In0.375Al0.25Ga0.375As/InAs on InP(001)
functional: ML-HSE06 + SOC
remark: this method failed a lab check
valence band discontinuity ΔEv (positive if higher in In0.375Al0.25Ga0.375As): -0.23 eV

YPt3 on AlSb (110)
functional: ML-r2SCAN
interface energy: -0.21 J/m²

tetragonal potassium monoxide (K2O) (space group No. 136)
functional: ML-r2SCAN+rVV10
predicted band gap: 1.41 eV

orthorhombic La3Hf2Zr4Rh9 (space group No. 25)
functional: ML-r2SCAN
bulk modulus K: 126 GPa

cubic ScPdBi (space group No. 216), temp. 300 K
functional: ML-r2SCAN
κL (isotopically pure): 9.1 W/m·K

KNp4O12 (space group Fmmm)
functional: ML-HSE06
predicted band gap: 1.82 eV

tetragonal ordered Mg0.2Cd0.8S (space group No. 82)
functional: ML-r2SCAN+rVV10
κL (avg., isotopically pure, 300 K, r2SCAN-BTE): 7.1 W/m·K

Sr2Mg9AlCd9Ag8 (space group P4/nmm)
functional: ML-r2SCAN
plasma frequency: 5.26 eV

monoclinic strontium selenide (SrSe) (space group No. 12), strontium vacancy diffusion, ion charge: 2, path: the easiest
functional: ML-r2SCAN+rVV10 on a learned potential's paths
migration barrier Em: 1.39 eV

RbGa5 (space group Pmn21), neutral Rb vacancy, Rb-rich
functional: ML-r2SCAN
defect formation energy: 1.51 eV

orthorhombic NaCuPuTe3 (space group No. 63)
functional: ML-r2SCAN+rVV10
shear modulus of elasticity: 13.2 GPa

tetragonal calcium hexafluoroarsenate (Ca(AsF6)2) (space group No. 115)
functional: ML-r2SCAN+rVV10
shear modulus of elasticity: 7.6 GPa

crystalline VZr on top of a-HfO2
functional: ML-r2SCAN
remark: a learned potential made the glass
ideal work of separation with unrelaxed surfaces: 3.90 J/m²

largely disordered Mo3La on top of a-Al2O3, with 4.5 O/nm² at the interface
functional: ML-r2SCAN
remark: a learned potential made the glass
ideal work of separation with unrelaxed surfaces: 2.83 J/m²

W8Al (space group I4/mmm)
functional: ML-r2SCAN
plasma frequency: 4.10 eV

cubic YPt3 (111) on a hexagonal La (0001) substrate
functional: ML-r2SCAN+rVV10
remark: this method failed a lab check
W_sep: 3.31 J/m²